ML-r2SCAN meta-GGA gives the amorphous HfO2/crystalline ScAlN2 interface (remark: a learned potential made the glass; this method failed a lab check) an effective work function of 3.70 eV. ML-HSE06+SOC predicts that the junction between Hg0.375Cd0.625Se0.625Te0.375 and CdxMg1−xTe (x = 0.6875), pseudomorphic on CdTe(001) (remark: this method failed a lab check) has an electron barrier from the first layer into the second of 1.17 eV. ML-DD-RSH-CAM predicts that Nb on Te's site in TeO2 (space group P41212) (remark: further charges may be stable) has a transition level above valence band (0/-1) of 3.68 eV. ML-r2SCAN meta-GGA predicts that tetragonal RbHg(BH4)3 (space group I4/mmm) has an electron effective mass of 0.84 m_e. ML-r2SCAN meta-GGA gives monoclinic MgV12GaAu2 (space group C2/m) a formation energy of -0.10 eV/atom. ML-HSE06 hybrid DFT predicts that a titanium-for-aluminum substitution in monoclinic Sr2AlGeP (space group P21/m) (remark: further charges may be stable) has a transition level above valence band (0/-1) of 0.67 eV. ML-r2SCAN meta-GGA predicts that rhombohedral Al4Sn2Ru2Rh2Au (space group R-3m) has a shear modulus of 63 GPa. ML-r2SCAN meta-GGA gives the Au2Pb/GaP(110) interface an interface energy of 0.64 J/m². ML-r2SCAN on a learned potential's paths gives migration of the lanthanum vacancy in tetragonal LaRhP2 (space group P41) (path: the easiest) a migration barrier of 2.31 eV. ML-r2SCAN+rVV10 gives tetragonal BaTe2(112) covered by monoclinic HfO2(10-1) (remark: this method failed a lab check) a work of separation of 1.04 J/m². ML-HSE06 hybrid DFT gives calcite-type ytterbium orthoborate an electronic permittivity of 3.16. ML-r2SCAN meta-GGA gives monoclinic Zn8Ga2Pt9Rh (space group P21/m) a plasma frequency of 5.67 eV. ML-r2SCAN+rVV10 predicts that a tetragonal LaRhGe(001) slab (space group P4/nmm) has a work function of 2.30 eV. ML-r2SCAN meta-GGA predicts that the interchange of one Ir atom and one Sb atom in orthorhombic SbIr (space group Cmmm) (charge: 0) has an energy to exchange two nearby atoms of 3.14 eV. ML-r2SCAN meta-GGA predicts that hexagonal La2Pd3Ga6 (space group P-62m) has a plasma frequency of 3.68 eV. ML-r2SCAN0 predicts that cubic dilithium oxide (Li2O) (space group Fm-3m) (remark: without LO-TO splitting) has a highest zone-center phonon of 550 cm-1. ML-r2SCAN+rVV10 predicts that ZrHSI (space group R3m) has a hole mass of 0.84 m_e. ML-r2SCAN, quasi-harmonic to first order gives V12WRe3 (space group Pm-3m) a mean linear thermal expansion at 300 K by r2SCAN of 6.0 10⁻⁶/K. ML-HSE06 hybrid DFT predicts that monoclinic Sr3PoO6 (space group P21/c) has an estimated band gap of 3.36 eV. ML-r2SCAN+U and HSE06 gives GdMoO4 (space group Pbcn) a static dielectric constant of 21.3. ML-r2SCAN meta-GGA predicts that monoclinic Sb5Zn2Sn5 (space group C2/m) has a formation energy of 0.03 eV/atom. ML-HSE06+SOC predicts that In0.0625Al0.9375As/GaAs on InP(001) (remark: this method failed a lab check) has a hole barrier from the first layer into the second of -0.55 eV. ML-r2SCAN+rVV10 predicts that glassy HfLaZrZnOxNy (Hf:La:Zr:Zn = 54:27:14:5, O:N = 86:14) (remark: a learned potential made the glass) has a density of 7.89 g/cm³. ML-HSE06 hybrid DFT gives tetragonal NaZr3C2O2 (space group I4/mmm) an estimated band gap of 0.00 eV.